compound & symmetry & case & functional & remark & result \\
\hline
Zn4Ta2O9 & C2/c & - & ML-HSE06 hybrid DFT & - & predicted E$_{gap}$ 4.89 eV \\
In$_{0.8125}$Ga$_{0.1875}$As/InAs$_{0.5}$P$_{0.5}$ heterojunction, pseudomorphic on Ge(110) & - & - & ML-HSE06 + SOC & this method failed a lab check & conduction band step from the first layer to the second layer 0.14 eV \\
MnBeGe$_2$P$_6$ & P$\bar{1}$ & at 300 K & ML-r²SCAN+rVV10 & - & k$_L$ (no isotope scattering) 24.0 W m⁻¹ K⁻¹ \\
PbZrO3/CaHfO3 on LSAT(001) & - & - & an ML model of a dielectric-dependent hybrid + SOC & this method failed a lab check & valence band step from the second layer to the first layer 1.26 eV \\
Fr$_2$NaNdAs$_2$ & Ibam & - & ML-HSE06 hybrid DFT & 4f levels left out & predicted E$_{gap}$ 1.52 eV \\
Tl(0001) contact to 1L-GaS & - & - & ML-r²SCAN+rVV10 with HSE06 band edges & this method failed a lab check & E$_c$ − E$_F$ at the interface 0.32 eV \\
SiO$_2$-Al$_2$O$_3$-Ta$_2$O$_5$ glass (19 mol% Al$_2$O$_3$ and 17 mol% Ta$_2$O$_5$, balance SiO$_2$) & - & - & an ML model of a learned potential & - & mass density ρ$_m$ 3.59 g cm⁻³ \\
Al2AsP & I-42d & (110) surface, from the bulk band edges & ML-r²SCAN+rVV10 & - & ionization energy 5.77 eV \\